Rough figures, taken from calculations and perturbed at random

[approximate HSE06] antiferrodistortive SrTiO3, one Sc atom in place of a host Ti atom paired with an interstitial H atom at nearest-neighbour distance (remark: sensitive to the host's soft mode; the perfect host can distort, which the reference lacks): binding energy with the Fermi level at mid-gap = -0.04 eV
[approximate HSE06] monoclinic ZrO2, Cl occupying one O site and one F atom in an interstitial position side by side (remark: F_i can rearrange into a lower defect): binding energy (positive if they attract) (Cl_O(0) + F_i(-1) → Cl_O–F_i(-1)) = 0.97 eV
[approximate HSE06] argutite (GeO2), nearest-neighbour pair of a single Ge vacancy and a vacant O site (remark: the host may rearrange around v_Ge–v_O(+1); v_Ge–v_O can rearrange into a lower defect; the host may rearrange around v_Ge(-1); v_Ge can rearrange into a lower defect): charge-conserving binding energy for v_Ge(-1) + v_O(+2) → v_Ge–v_O(+1) = 3.11 eV
[approximate HSE06] hexagonal La2O3, F_O-Y_La complex: binding energy of the -1 complex = 0.23 eV
[approximate HSE06] α-Al2O3, Ga_Al-V_Al pair (remark: Ga_Al–v_Al(+1) can rearrange into a lower defect; Ga_Al–v_Al can rearrange into a lower defect; the host may rearrange around v_Al(+1); v_Al can rearrange into a lower defect): association energy for Ga_Al(0) + v_Al(+1) → Ga_Al–v_Al(+1) = 0.07 eV
[approximate HSE06] monoclinic HfO2, Sc_Hf-V_O pair: binding energy (positive if they attract) (Sc_Hf(-1) + v_O(0) → Sc_Hf–v_O(-1)) = 0.12 eV
[approximate HSE06] hafnon (HfSiO4), interstitial H beside F replacing an O atom (remark: the host may rearrange around F_O–H_i(-2); the host may rearrange around F_O(-1)): stabilization energy of the pair in F_O(-1) + H_i(-1) → F_O–H_i(-2) = -0.04 eV
[approximate HSE06] zinc-blende BN, vacancy of N next to interstitial H (remark: v_N–H_i can rearrange into a lower defect; v_N can rearrange into a lower defect): binding energy in the neutral charge state = 5.2 eV
[approximate HSE06] cubic In2O3, C on O's site next to interstitial F (remark: C_O–F_i(+2) can rearrange into a lower defect; F_i can rearrange into a lower defect): binding energy (positive if they attract) (Fermi level at the conduction band's bottom) = 0.83 eV
[approximate HSE06] zinc-blende AlAs, nearest-neighbour pair of Si occupying one Al site and one O atom in place of a host As atom: binding energy (positive if they attract) (O_As(-1) + Si_Al(+1) → O_As–Si_Al(0)) = 1.34 eV
[approximate HSE06] ZB InP, Se on the P site beside a Cd atom occupying an In site: energy gain upon Cd_In(-1) + Se_P(+1) → Cd_In–Se_P(0) = 0.26 eV
[approximate HSE06] alpha-GaN, S at a site normally held by N as a nearest neighbour of substitutional Li on the Ga site: association energy for Li_Ga(0) + S_N(+1) → Li_Ga–S_N(+1) = 0.66 eV
[approximate HSE06] 4H-CSi (P6₃mc, #186), vanadium substitutional on Si paired with a P substitutional on Si: E_bind for EF = Ev + Eg/2 (> 0 is attractive) = 0.18 eV
[approximate HSE06] diamond-cubic Ge (Fd-3m), N substituting for Ge as a nearest neighbour of the Ge monovacancy: binding energy (positive if they attract) (N_Ge(-1) + v_Ge(-2) → N_Ge–v_Ge(-3)) = 2.13 eV
[approximate HSE06] wurtzite AlN, Be on Al's site next to Si on Al's site: binding energy (positive if they attract) (Fermi level at the valence band's top) = 0.19 eV
[approximate HSE06] zinc-blende SiGe, complex of Ga replacing a Si atom and a Sb atom occupying a Si site, an ordered alloy: binding energy of the 0 complex = 0.28 eV
[approximate HSE06] MgO (Fm-3m), first-neighbour pair formed by the Mg monovacancy and N substituting for O (remark: N_O–v_Mg can rearrange into a lower defect): binding energy (positive if they attract) (N_O(-1) + v_Mg(-2) → N_O–v_Mg(-3)) = -1.87 eV
[approximate HSE06] diamond cubic Si, empty Si lattice site in the first coordination shell of the Ga-on-Si substitution: binding energy for E_F pinned at mid-gap = 0.87 eV
[approximate HSE06] fluorite CaF2, oxygen substituting for fluorine paired with yttrium substituting for calcium: binding energy (positive if they attract) (between neutral defects) = 5.4 eV
[approximate HSE06] monoclinic Ga2O3, nearest-neighbour pair of Hf at a site normally held by Ga and the S_O substitutional defect: binding energy for Hf_Ga(+1) + S_O(+2) → Hf_Ga–S_O(+3) = -1.01 eV
[approximate HSE06] 2H-MoS2, nearest-neighbor pair of a H_i interstitial and a molybdenum vacancy: binding energy (positive if they attract) (v_Mo(-2) + H_i(0) → v_Mo–H_i(-2)) = 2.3 eV
[approximate HSE06] cubic Y2O3 (Ia-3), substitutional N on the O site directly beside a vacancy on the O sublattice (remark: N_O–v_O(+6) has rearranged away from the named sites; N_O–v_O(+6) may not be converged): equilibrium binding energy at the host's own trapped hole's level = -2.23 eV
[approximate HSE06] tungstenite (WS2) (P63/mmc), C on S's site next to a vacancy of W: reaction energy gain for C_S(0) + v_W(0) → C_S–v_W(0) = 2.13 eV
[approximate HSE06] zinc-blende ZnTe, complex of the P-on-Te substitution and a vacancy left by a missing Zn atom at nearest-neighbour separation (remark: P_Te–v_Zn can rearrange into a lower defect): charge-conserving binding energy for P_Te(-1) + v_Zn(0) → P_Te–v_Zn(-1) = -0.21 eV
[approximate HSE06] rhombohedral LaAlO3, complex of a single O vacancy and the N_O substitutional defect at nearest-neighbour separation: binding energy with the Fermi level at the conduction band's bottom = 0.5 eV
[approximate HSE06] cubic diamond (C), complex of substitutional arsenic on the carbon sublattice and silicon substituting for carbon: binding energy with the Fermi level at the valence band's top = -1.91 eV
[approximate HSE06] zinc-blende GaAs, B on Ga's site next to O on As's site (remark: B_Ga–O_As(-3) has rearranged away from the named sites; the host may rearrange around O_As(-1)): binding energy evaluated at the conduction band's bottom = 1.29 eV
[approximate HSE06] alpha-quartz SiO2, complex of C on the O site and Hf on the Si site (remark: C_O–Hf_Si(+4) can rearrange into a lower defect; C_O–Hf_Si(+4) has rearranged away from the named sites; C_O–Hf_Si(+4) may not be converged; the host may rearrange around C_O–Hf_Si(+4)): binding energy (positive if they attract) (C_O(+2) + Hf_Si(0) + 2 h⁺ → C_O–Hf_Si(+4)) = 2.24 eV
[approximate HSE06] orthorhombic Si2N2O, nearest-neighbour configuration of a single H interstitial and F occupying one O site: binding energy associated with F_O(+1) + H_i(+1) → F_O–H_i(+2) = -0.9 eV
[approximate HSE06] InGaZnO4 (P2/m), complex of Hf on the In site and a Zn atom occupying a Ga site, an ordered alloy: complex binding energy with E_F at mid-gap = 0.66 eV